orthorhombic perovskite ScSmO<sub>3</sub>, at 300 K by ML-r2SCAN meta-GGA → κ<sub>lat</sub> without phonon-isotope scattering 4.8 W/(m K)
Ge/ZnMgS (Zn content 18.75%) heterojunction, (001) orientation, at the in-plane lattice constant of GaAs by ML-HSE06 + SOC (remark: this method failed a lab check) → valence band offset of Ge with respect to Zn<sub>0.1875</sub>Mg<sub>0.8125</sub>S 2.51 eV
Sr2Ru3Ge5 in Ibam, Ge and Ru on each other's sites, charge: 0 by ML-r2SCAN meta-GGA → swap energy ΔE<sub>swap</sub> for two nearby atoms 2.07 eV
Ag<sub>2</sub>PO<sub>6</sub>As in P-1, H<sub>i</sub> defect by ML-HSE06 hybrid DFT (remark: further charges may be stable) → trap level E<sub>t</sub> − E<sub>v</sub> (0/+1) 2.37 eV